Predictions of a model fitted to DFT.

Calculations on a-Zr$_{43}$As$_{14}$P$_{15}$Te$_{28}$ with ML-r²SCAN+rVV10 (remark: a learned potential made the glass) yield a formation energy per atom (E$_{form}$) of -0.83 eV atom⁻¹.